Surrogate-model predictions

- bixbyite In$_2$O$_3$, defect pair of a Ta dopant on an In site and vanadium in an interstitial position: ML-HSE pairing energy for Ta$_{\mathrm{In}}$[+2] + vanadium$_{\mathrm{i}}$[+1] ⇌ (Ta$_{\mathrm{In}}$-vanadium$_{\mathrm{i}}$)[+3] (positive if bound) -0.7 eV
- monoclinic HfO$_2$ [P2$_1$/c], P-H pair (P$_{\mathrm{O}}$–H$_{\mathrm{i}}$): ML-estimated HSE pairing energy for neutral defects (positive if bound) 4.22 eV
- Ge, Cr-H pair (Cr$_{\mathrm{Ge}}$–H$_{\mathrm{i}}$): ML-HSE pairing energy for Cr$_{\mathrm{Ge}}$[0] + H$_{\mathrm{i}}$[-1] ⇌ (Cr$_{\mathrm{Ge}}$-H$_{\mathrm{i}}$)[-1] (positive if bound) 0.5 eV
- c-BN, Cl-Mg pair (Cl$_{\mathrm{N}}$–Mg$_{\mathrm{B}}$): ML-HSE pairing energy for neutral defects (positive if bound) 5.9 eV